# Neural-network predictions (not simulated directly)

crystal & theory & remark & electron Schottky barrier [eV] \\
\hline
1L MoSSe (Se side down) in contact with Hf(10$\bar{1}$0) & ML-r²SCAN+rVV10 with HSE06 band edges & this method failed a lab check & 0.87 \\
1L HfSe$_2$ in contact with Pt$_3$Sn(111) & ML-r²SCAN+rVV10 with HSE06 band edges & this method failed a lab check & 0.32 \\
1L BiOI in contact with Sn(101) & ML-r²SCAN+rVV10 with HSE06 band edges & this method failed a lab check & -0.37 \\
1L PtTe$_2$ in contact with PdBi$_2$ & ML-r²SCAN+rVV10 with HSE06 band edges & this method failed a lab check & 0.54 \\
1L SnS$_2$ in contact with TiSe$_2$ & ML-r²SCAN+rVV10 with HSE06 band edges & this method failed a lab check & 0.51 \\
1L phosphorene in contact with Pt$_3$Sn(111) & ML-r²SCAN+rVV10 with HSE06 band edges & this method failed a lab check & 0.44 \\
1L HfS$_2$ in contact with Nb(110) & ML-r²SCAN+rVV10 with HSE06 band edges & this method failed a lab check & 0.44 \\
1L PtS$_2$ in contact with Cd(10$\bar{1}$0) & ML-r²SCAN+rVV10 with HSE06 band edges & this method failed a lab check & 0.72 \\